Calculated results with some random noise added

When vanadium hopping between interstitial positions in α-quartz SiO₂ (q=+2, unpaired electrons: 3) is calculated with approximate DFT-r2SCAN, the barrier to migration in the [0 0 1] direction is 0.73 eV.